Formula, Space group, Case, Functional, Remark, Result
WMnRh6, P4/mmm, -, ML-r²SCAN, -, largest principal plasma frequency 5.19 eV
NaTaTe₃, "R3̄, rhombohedral", -, ML-r²SCAN, -, band gap Eg neglecting spin-orbit coupling (r2SCAN) 0.71 eV
F-43m GaP(110) on P63/mmc WSe2(0001), -, -, ML-r²SCAN+rVV10, -, closest atomic contact across the interface 3.47 Å
MgAg8Ga2, C2/m, -, ML-r²SCAN, -, interband imaginary permittivity ε″ at 5 eV 3.35
Ba3Ni3Ge4C3, I-4m2, -, ML-r²SCAN, -, volume 20.0 Å3/atom
TaCu2Ag, P4/mmm, -, ML-r²SCAN, -, interband imaginary permittivity ε″ at 1.5 eV 18.4
C₁₈H₁₂Ag₆CuZn₄, "P1̄, triclinic", -, ML-r²SCAN + SOC, -, k-linear conduction-band spin-splitting coefficient 0.0000 eV Å
C₁₀H₂₁ClAgAs₃Si, "P1̄, triclinic", -, ML-r²SCAN+rVV10 shifted to the HSE06 gap, -, limiting efficiency of a 0.5-micrometre-thick solar cell based on the direct absorption spectrum 0.2 %
"Pnma BaCu₂S₂ (001)/F4̄3m gallium nitride (110) stack, fit 2", -, -, ML-r²SCAN+rVV10 with HSE06 band edges, -, barrier height for electrons going from the substrate to the film 0.39 eV
Cd2Ag4SnGeTe6S2, Cm, -, ML-r²SCAN+rVV10, -, K/μ 3.51
MgMnMo₂S₄O₁₆, "C2/m, monoclinic", -, ML-r²SCAN+U shifted to the HSE06 gap, -, Abbe number 39.3
MgZnTeSe, "R3m, rhombohedral", "Fe-for-Zn substitution, at the allowed chemical potentials that minimize its formation energy", ML-r²SCAN+rVV10 with HSE06 band edges, further charges may be stable, defect formation energy at the valence band maximum (q = -1) 2.35 eV
Sn₂Si₅S₂Te₁₀, "R3m, rhombohedral", -, ML-r²SCAN+rVV10, -, net spin moment 0.000 μ_B/atom
SiCuIn, "Pnma, orthorhombic", -, ML-r²SCAN, -, predicted band gap with SOC 0.01 eV
Mg10FeO11, P-1, -, ML-r²SCAN+U, -, equivalent Debye temperature for the first phonon frequency moment 743 K
Sc3Co4P4, P-3m1, -, ML-r²SCAN, -, interband imaginary permittivity ε″ at 1.25 eV 23.6
Mn₇Se₈, "C2/m, monoclinic", -, ML-r²SCAN, -, volume-normalised absorption cross-section of a small spherical particle in water over 700–1350 nm 10.4 μm²/μm³
Sc2Cu2O2SeS, P4mm, -, ML-r²SCAN, -, hole polaron coupling constant (Froehlich alpha) 1.76
Ba₂In₁₀Ga₆Sn₅Au₂, "Cccm, orthorhombic", -, ML-r²SCAN, -, reflectance (λ = 550 nm) 75.0 %
Er₅Ni₂Bi, "I4/mcm, tetragonal", -, ML-r²SCAN, -, elastic constant C11 96 GPa
Li10Se4S, R-3m, -, ML-r²SCAN+rVV10 and r²SCAN, -, average longitudinal optical (LO) phonon energy 46.8 meV
SAuH₄, "C2/c, monoclinic", -, ML-r²SCAN + SOC, -, k-linear conduction-band spin-splitting coefficient 0.0000 eV Å
Zn₅Ni₄₂Sn₃Sb₁₁, "P2/m, monoclinic", -, ML-r²SCAN, -, volume-normalised absorption cross-section of a small spherical particle in water over 700–1350 nm 4.49 μm²/μm³
Cs2Zn2PuO6, C2/m, -, ML-r²SCAN, -, predicted smallest valence-to-conduction band separation at the same k-point 1.03 eV